non-crystalline hafnium gallium lanthanum oxide (Hf0.69Ga0.27La0.04O1.845) by ML-r2SCAN+rVV10 (remark: a learned potential made the glass) => mass density (ρ) 8.33 g/cc
non-crystalline Te-As-W-S (26 at.% As, 20 at.% W and 13 at.% S, balance Te) by ML-r2SCAN+rVV10 (remark: a learned potential made the glass) => mass density (ρ) 6.17 g/cc
a-Fe-B-Ti (35 at.% B and 8 at.% Ti, balance Fe) by ML-DFT-r2SCAN (remark: a learned potential made the glass) => mass density (ρ) 6.70 g/cc
non-crystalline Cu-B-P (27 at.% B and 15 at.% P, balance Cu) by ML-DFT-r2SCAN (remark: a learned potential made the glass) => mass density (ρ) 6.53 g/cc
a-Zr-Ti-Fe-Au (24 at.% Ti, 12 at.% Fe and 11 at.% Au, balance Zr) by ML-DFT-r2SCAN (remark: a learned potential made the glass) => mass density (ρ) 7.43 g/cc
amorphous Al39W30Ti23Hf8 oxide by ML-r2SCAN+rVV10 (remark: a learned potential made the glass) => mass density (ρ) 5.00 g/cc
non-crystalline silicon lanthanum aluminum oxide (Si0.73La0.15Al0.12O1.865) by ML-r2SCAN+rVV10 (remark: a learned potential made the glass) => mass density (ρ) 3.02 g/cc
a-Co-B-Si (24 at.% B and 7 at.% Si, balance Co) by ML-DFT-r2SCAN (remark: a learned potential made the glass) => mass density (ρ) 7.92 g/cc